# Estimates from a network trained on simulations for real and hypothetical materials

When amorphous Co59B22P9Sc10 is calculated with ML-r2SCAN meta-GGA (remark: a learned potential made the glass; the modulus is about 15% above a fully relaxed glass's), the Young's modulus is 174 GPa.
When amorphous Nb35Hf33Ti17La15 oxide is calculated with ML-r²SCAN+rVV10 (remark: a learned potential made the glass), the Young's modulus is 103 GPa.
When Fe<sub>44</sub>P<sub>22</sub>Ta<sub>21</sub>Nb<sub>13</sub> metallic glass is calculated with ML-r2SCAN meta-GGA (remark: a learned potential made the glass; the modulus is about 15% above a fully relaxed glass's), the Young's modulus is 161 GPa.
We ran ML-r²SCAN+rVV10 on a-Te<sub>45</sub>Sb<sub>26</sub>Ga<sub>16</sub>Ge<sub>13</sub> (remark: a learned potential made the glass) and found that its Young's modulus is 28.0 GPa.
We ran ML-r2SCAN meta-GGA on amorphous Fe50Co23Si20B7 (remark: a learned potential made the glass; the modulus is about 15% above a fully relaxed glass's) and found that its Young's modulus is 166 GPa.
We ran ML-r²SCAN+rVV10 on a-SiO<sub>2</sub>-La<sub>2</sub>O<sub>3</sub>-HfO<sub>2</sub> (molar ratio 87:8.7:4.3) (remark: a learned potential made the glass) and found that its Young's modulus is 66 GPa.
We ran ML-r2SCAN meta-GGA on amorphous Fe74B18Mo8 (remark: a learned potential made the glass; the modulus is about 15% above a fully relaxed glass's) and found that its Young's modulus is 170 GPa.
When amorphous Si56Mg44 oxynitride with 25% N is calculated with ML-r²SCAN+rVV10 (remark: a learned potential made the glass), the Young's modulus is 125 GPa.